Estimated by a model fitted to DFT

Task: estimate the ML-r²SCAN+rVV10 result for tetragonal NbPd3(001) grown on half-Heusler ZrCoBi(100) (remark: this method failed a lab check: work of separation).
Answer: work of separation W_sep 3.5 J m-2

Task: estimate the ML-r²SCAN+rVV10 result for I41/amd TiO2(101) on P63mc InN(10-10).
Answer: work of separation W_sep 1 J m-2

Task: estimate the ML-r²SCAN+rVV10 result for tetragonal WB(112) grown on hexagonal AuSn(10-11).
Answer: work of separation W_sep 2 J m-2

Task: estimate the ML-r²SCAN+rVV10 result for Fm-3m TiC(100) on R-3m KSmS2(10-14) (remark: this method failed a lab check: work of separation).
Answer: work of separation W_sep 0.7 J m-2

Q: What does ML-r²SCAN+rVV10 give for tetragonal Ta4N5(001) grown on orthorhombic SrSi6N8(100) (remark: this method failed a lab check: work of separation)?
A: The work of separation W_sep is 2.4 J m-2.

Q: What does ML-r²SCAN+rVV10 give for orthorhombic HfSi(210) grown on tetragonal TaAs(001)?
A: The work of separation W_sep is 3.7 J m-2.

Q: What does ML-r²SCAN+rVV10 give for L10 NbIr(100) grown on hexagonal ZrB2(0001)?
A: The work of separation W_sep is 6.3 J m-2.

Task: estimate the ML-r²SCAN+rVV10 result for cubic CoAl(100) grown on tetragonal ZnCN2(100) (remark: this method failed a lab check: work of separation).
Answer: work of separation W_sep 2 J m-2

Task: estimate the ML-r²SCAN+rVV10 result for the Rh(111)–Al-ended Ti2AlN(0001) interface (remark: this method has passed no lab check, and failed one on pairs that react).
Answer: work of separation W_sep 4.9 J m-2

Task: estimate the ML-r²SCAN+rVV10 result for P-6m2 ZrTe(10-10) on P213 PdGa(100).
Answer: work of separation W_sep 0.9 J m-2

Q: What does ML-r²SCAN+rVV10 give for α-Li3N(10-10) grown on cubic Rb2S(110)?
A: The work of separation W_sep is 0.4 J m-2.

Q: What does ML-r²SCAN+rVV10 give for CsCl-type TbZn(110) grown on zinc-blende AlSb(110) (remark: this method failed a lab check: work of separation)?
A: The work of separation W_sep is 1.7 J m-2.